Estimates, from a fitted model

Columns: ML-estimated incompressibility [GPa]; ML-estimated volume per atom [Å³ per atom]; ML-estimated melting point T_m [kelvins]; ML-estimated Debye characteristic temperature [K]
Lu2Se3: 55 27 2003 220
TiC0.245Si0.735 (Fm-3m): 160 13.7 2273 660
BiSbO3.8S0.2: 52 15.3 1076 230
Ga2Eu2SrO7: 140 12.9 1891 420
P0.75As2.25Cl7 (P63mc): 10 28 297 160
Er2Sn1.2Si2.8N6C (P21/c): 120 13.3 1745 470
SiC1.017Br0.0148Cl0.0001: 210 10.5 2749 1100
Tb2NbS2: 100 20 2003 280